Estimates, from a fitted model

For each compound: ML-estimated band gap [eV]; ML-estimated volume per atom [Å³/atom]; ML-estimated incompressibility [GPa]; ML-estimated enthalpy of formation from the elements [eV atom⁻¹]; ML-estimated melting point T_m [kelvin]
InSb0.99N0.01 = 0.13 33.9 47.5 -0.14 790
CdAlTe3 = 1.88 32.2 30.5 -0.52 1079
Te2Fe0.8V0.2 = 0.11 23.3 57 -0.22 1105
BeBiCl5 = 3.57 26.7 15.8 -1.26 546
Li1.8Na0.2CdGeSe4 (Pc) = 2.16 24.7 38.4 -0.86 1013
K4YTl3O5 = 2.49 21.5 34.2 -1.66 1073
BaNa2LiMnN4 = 1.38 14.59 59 -0.52 1114
Nb2Te0.7Se2.3O14 (Pna21) = 3.16 14.54 35.6 -1.55 947